Machine-learning estimates, not calculations

estimated r2SCAN+rVV10 run on CaAg (001) [Cmcm]/Nd2O3 (01-11) [P-3m1] interface (remark: this method failed a lab check: work of separation) finished: W_sep = 1.05 J m-2
estimated r2SCAN+rVV10 run on Al (001)/ZnF2 (110) interface (remark: this method failed a lab check: a work of adhesion's change between two substrates) finished: W_sep = 0.64 J m-2
estimated r2SCAN+rVV10 run on Ba3P14 (010) [P2_1/c]/BaTe2 (112) [I4/mcm] interface finished: W_sep = 0.66 J m-2
estimated r2SCAN+rVV10 run on Nb3Au (110) [Pm-3n]/NdZn (110) [Pm-3m] interface finished: W_sep = 3.22 J m-2
estimated r2SCAN+rVV10 run on ErMg (100) [Pm-3m]/K2PdCl4 (111) [P4/mmm] interface (remark: this method failed a lab check: work of separation) finished: W_sep = 2.81 J m-2
estimated r2SCAN+rVV10 run on P-31c Ti3O(10-11) on C2/m Ni3Sn4(100) finished: W_sep = 3.7 J m-2
estimated r2SCAN+rVV10 run on PdCoO2 (0001) [R-3m]/YbIn (100) [Pm-3m] interface finished: W_sep = 4.91 J m-2
estimated r2SCAN+rVV10 run on LuIr2 (100) [Fd-3m]/LaNi2 (110) [Fd-3m] interface finished: W_sep = 3.53 J m-2
estimated r2SCAN+rVV10 run on TbHg (111) [Pm-3m]/La2O3 (0001) [P-3m1] interface (remark: this method failed a lab check: work of separation) finished: W_sep = 1.34 J m-2
estimated r2SCAN+rVV10 run on Th (110) [Fm-3m]/HfPdSn (110) [F-43m] interface (remark: this method failed a lab check: work of separation) finished: W_sep = 2.72 J m-2
estimated r2SCAN+rVV10 run on GeO2 (01-11) [P3_121]/GaN (110) [F-43m] interface finished: W_sep = 1.54 J m-2
estimated r2SCAN+rVV10 run on TiH2 (101) [I4/mmm]/Ir3Si (001) [I4/mcm] interface finished: W_sep = 4.04 J m-2
estimated r2SCAN+rVV10 run on P63/mcm Hf5Si3(0001) on C2/m TaAs2(20-1) finished: W_sep = 2.97 J m-2
estimated r2SCAN+rVV10 run on NdZn (111) [Pm-3m]/Ru (0001) [P6_3/mmc] interface finished: W_sep = 3.56 J m-2
estimated r2SCAN+rVV10 run on HoTl (110) [Pm-3m]/Ti3O (0001) [P-31c] interface finished: W_sep = 3.1 J m-2
estimated r2SCAN+rVV10 run on Rh (100) [Fm-3m]/CuSe2 (101) [Pnnm] interface finished: W_sep = 3.34 J m-2